Surrogate-model predictions

Within surrogate r²SCAN+rVV10, Cmcm HfSi2(010) on I4/m Ba2CaWO6(110) (remark: this method failed a lab check: work of separation) is found to have a separation work of 1.8 J/m^2.